formula  symmetry  functional  bulk modulus [GPa]
InZnBa3  No. 26  ML-r2SCAN  17.0